ML estimates (not first-principles results).

crystal	symmetry	system	theory	remark	result
rhombohedral InMn₂O₆U	No. 146	neutral oxygen monovacancy, O-rich limit	ML-r²SCAN+U	-	energy of formation 4.66 eV
potassium in nickel at 800 K	-	-	ML-r²SCAN	-	ΔG_seg (bulk → GB) -1.98 eV
amorphous SiO₂-SrO-Sc₂O₃ (25.6 mol% SrO and 11.1 mol% Sc₂O₃, balance SiO₂)	-	-	ML-r²SCAN	a learned potential made the glass	estimated electronic band gap taking tail states into account 4.44 eV
orthorhombic MgO₂Zn	No. 65	oxygen interstitial	ML-r²SCAN with HSE06 band edges	further charges may be stable	acceptor ionization energy (0/1-) 2.66 eV
Sr8Al5Sn15Au4	Pmm2	-	ML-r²SCAN	-	estimated bandgap energy 0.00 eV
PdCoO₂(011̄2) [R3̄m] on top of Zr₃GeO₈(001) [I4̄2m]	-	-	ML-r²SCAN+rVV10 with HSE06 band edges	this method failed a lab check	electron barrier height 2.18 eV
trigonal Al₂CoCuY	No. 164	-	ML-r²SCAN	-	elastic shear modulus 56 GPa
trigonal K₂Ni₂O₇Si₂	No. 162	-	ML-PBE0	-	static k value 7.8
In0.125Al0.875N/Al0.3125Ga0.6875N on AlN(0001)	-	-	ML-HSE06 + SOC	this method failed a lab check	conduction band offset ΔE_c (positive if lower in In₀.₁₂₅Al₀.₈₇₅N) -0.20 eV
Ta₅As₄ on 4H-SiC(0001̄)	-	-	ML-r²SCAN	-	interface energy 2.02 J m⁻²
amorphous Te₄₅Se₄₀As₁₅	-	-	ML-HSE06	a learned potential made the glass	estimated bandgap without tail states 1.49 eV
AgMg(110)/BaF₂(111) (fluorite type) stack	-	-	ML-r²SCAN+rVV10	this method failed a lab check	interfacial cleavage energy 0.56 J m⁻²
triclinic Ag₂MnO₈RaV₂	No. 2	-	ML-r²SCAN+U	-	conduction-band effective mass 3.0 m_e
HfO₂ covered by Co₃Ir, with 4.5 O/nm² at the interface	-	-	ML-r²SCAN	a learned potential made the glass	work per unit area to separate the interface without relaxation 2.55 J m⁻²
TaNi₂(001) [I4/mmm] on top of HfS₃(001) [P2₁/m]	-	-	ML-r²SCAN+rVV10 with HSE06 band edges	this method failed a lab check	electron barrier height 0.17 eV
tetragonal Fr₄MoO₅	No. 79	-	ML-r²SCAN	-	effective hole mass 9.3 m_e
monoclinic Ag₃Au₅In	No. 12	-	ML-r²SCAN	-	estimated bandgap energy 0.00 eV
FrCsSr2Fe6O12	C2221	Fe and Sr on each other's sites, charge: 0	ML-r²SCAN	-	formation energy of a pair of neighbouring anti-site defects 3.24 eV
trigonal MoScW₂	No. 156	neutral molybdenum monovacancy, Mo-rich limit	ML-r²SCAN	-	energy of formation 3.14 eV
strontium in iridium at 500 K	-	-	ML-r²SCAN	-	ΔG_seg (bulk → GB) -2.29 eV
FrLi2I3	P-4m2	-	ML-r²SCAN+rVV10	without LO-TO splitting	highest optical phonon frequency at Γ 312 cm-1
orthorhombic erbium nickelate (ErNiO₃)	No. 62	neutral oxygen monovacancy, O-rich limit	ML-HSE06	-	energy of formation 2.33 eV
In(101)/SnO₂(110) (rutile type) stack	-	-	ML-r²SCAN+rVV10 with HSE06 band edges	-	electron barrier height -0.49 eV
Rh(001)/ZrSi(210) (FeB type) stack	-	-	ML-r²SCAN+rVV10	this method failed a lab check	interfacial cleavage energy 4.94 J m⁻²